Predictions of a model fitted to DFT for possibly hypothetical materials (not simulated directly).

| Formula | Space group | Functional | Remark | Band gap pressure coefficient [meV/GPa] |
|---|---|---|---|---|
| Ag2 Nb1 O6 V1 | #12 | ML-r²SCAN | - | -27 |
| C5H5PtBrN3O | C2/c | ML-r2SCAN+rVV10 | - | -81 |
| SrScPbNbO6 | Pc | ML-r2SCAN+U | - | -11 |
| RbSeO2F | P21/m | ML-r²SCAN | - | -104 |
| strontium aluminum sulfide (SrAl2S4) | #66 | ML-r2SCAN+rVV10 | - | -28 |
| Fe1 Ge2 O7 Sr2 | #18 | ML-r2SCAN+U | - | -6 |
| As4 Ba3 O24 V2 Zn6 | #1 | ML-r2SCAN+U | - | -12 |
| B3 F12 Hf1 O3 Pd3 | #20 | ML-r²SCAN | - | 8 |
| neodymium bismuth manganese oxide (NdBi2MnO6) | #128 | ML-r2SCAN+U | 4f levels left out | -9 |
| Bi1 C4 K1 N4 S4 | #2 | ML-r²SCAN | - | -46 |
| Ag2GaGdO4 | P-3m1 | ML-r²SCAN | - | 21 |
| Cu5 Fe3 Mn2 S4 Se6 | #2 | ML-r²SCAN | - | -16 |
| O3 Pd1 Si1 | #12 | ML-r2SCAN+rVV10 | - | 5 |
| bismuth calcium telluride (Bi2Ca2Te5) | #164 | ML-r2SCAN+rVV10 | - | -100 |
| thallium mercury tin selenide (Tl2HgSnSe4) | #121 | ML-r2SCAN+rVV10 | - | -159 |
| C2 Mg1 O7 Sr2 | #14 | ML-r²SCAN | - | 34 |